Rough figures, taken from calculations and perturbed at random

Compound	Space group	Case	Theory	Result
monoclinic ZrO$_{2}$	P2$_{1}$/c	O interstitial adjacent to a Ge atom occupying a Zr lattice site	approximate DFT-HSE06	binding energy E$_{b}$ ((Ge$_{Zr}$-O$_{i}$)[−4] from Ge$_{Zr}$[−2] + O$_{i}$[−2], positive if bound) -0.42 eV
corundum (Al$_{2}$O$_{3}$)	-	Hf atom occupying an Al lattice site adjacent to a Ca atom occupying an Al lattice site	approximate DFT-HSE06	binding energy E$_{b}$ ((Ca$_{Al}$-Hf$_{Al}$)[−2] from Ca$_{Al}$[−1] + Hf$_{Al}$[−1], positive if bound) 0.38 eV